Calculated results with some random noise added

monoclinic HfO2, Sn_Hf-H_i complex
functional: approximate HSE06
transition level above valence band (-1/-3): 4.74 eV

wurtzite GaN in P63mc, C substituting for N paired with As occupying one N site at nearest-neighbour distance
functional: approximate HSE06
ε(0/-1) − E_V: 1.71 eV